This document contains no calculations or measurements, only machine-learned estimates of what each named method would give. Some random noise has been added.

The entry for S on the Ge sublattice next to a substitutional N atom in germanium records the surrogate HSE06 neutral binding energy (referenced to the two isolated neutral defects, positive if pairing is favoured) as about 2.2 eV.
The entry for the interface between Ni(001) and X2 oxyorthosilicate-type Y2SiO5(-111) containing 2/3 ML of C (remark: not checked against measurements) records the surrogate r2SCAN relaxed adhesion energy (work per area to split the interface, minimized over which surface keeps the impurity) as 1.1 J/m².
The predicted binding energy (neutral pair relative to its separate neutral parts, positive if bound) for an interstitial Cl atom as a nearest neighbour of the B interstitial in Ge (Fd-3m), using surrogate HSE06, is 1.3 eV.
Q: What is the surrogate r2SCAN dopant segregation energy (best interface site relative to the semiconductor interior, negative if the interface is preferred) for a single Bi atom replacing Ge in the interfacial region of Nb5Si3/Ge(111) (remark: an idealized interface)? A: -1.36 eV.
Density functional theory with surrogate r2SCAN puts the segregation energy for Al occupying one Si site located at the Si(110)/TaC boundary (remark: an idealized interface) at about -1.3 eV.
The surrogate r2SCAN+rVV10 data give the relaxed separation work for Os(0001) on corundum-type Al2O3(0001) with 6.4e14 N atoms per square centimetre trapped beneath the film (remark: this method failed a lab check: a work of adhesion's change between two substrates) as 1.4 J/m2.
For the Cu(111)/YF3(010) (β-YF3 structure) boundary decorated with B at 5.4 atoms per nm² (remark: this method failed a lab check: a work of adhesion's change between two substrates), we find the surrogate r2SCAN+rVV10 relaxed separation work (lower of the values for leaving the impurity on the film or on the substrate) to be 0.63 J/m2.
Result for Fe(110) deposited over 7.3e14 atoms/cm² of O on O-ended PdCoO2(0001) (delafossite structure) (remark: not checked against measurements), surrogate r2SCAN level, relaxed separation work: 0.7 J/m2.
Result for a single Se atom replacing Si located at the Si(111)/Zr5Ge3 boundary (remark: an idealized interface), surrogate r2SCAN level, solute segregation energy (energy with the dopant at its preferred interface site less that with it in the semiconductor): about -2.06 eV.
This section concerns a single Ni interstitial with a single Fe atom replacing Al as its nearest neighbour in Al2O3 (C2/m), whose association energy (energy released on pairing, with all species neutral) in surrogate HSE06 is 1.7 eV.
As for the Ti(0001)/Sr-ended orthorhombic perovskite-type SrHfO3(010) interface after the addition of 12.0 atoms of B per square nanometre (remark: this method failed a lab check: a work of adhesion's change between two substrates), the work of separation with surrogate r2SCAN+rVV10 comes out at about 1.3 J/m².
Turning to the Au(111)-on-V-ended SrVO3(001) (cubic perovskite structure) interface carrying 4.6 atoms of O per square nanometre (remark: not checked against measurements), the surrogate r2SCAN relaxed interfacial work of separation amounts to about 0.1 J/m2.
Applied to the Mo/Ge(001) interface with interstitial Pt (remark: an idealized interface), surrogate r2SCAN gives the segregation energy (final minus initial energy as the dopant leaves the semiconductor interior for the best interface site) as about -2.4 eV.
Our surrogate r2SCAN+rVV10 estimate of the relaxed work of separation (cost per unit area of detaching the film, with the impurity on the more favourable face) for the interface between Mo(110) and ZrO2(001) (tetragonal zirconia structure) containing Cl impurities at 8.9e14 cm⁻² (remark: this method failed a lab check: a work of adhesion's change between two substrates) is 0.6 J/m².
For the GeIn3V cluster in Si, we find the surrogate HSE06 total association energy (energy released when the vacancy and all dopants come together, all species neutral) to be 5.7 eV.
For the Ca(111)-on-Al-ended 211 MAX-type Ti2AlC(0001) interface carrying 1.57 ML of C (remark: not checked against measurements), the work of adhesion (energy per area to part the interface into relaxed surfaces, leaving the impurity where the energy is lower) expected from surrogate r2SCAN is 0.95 J/m².
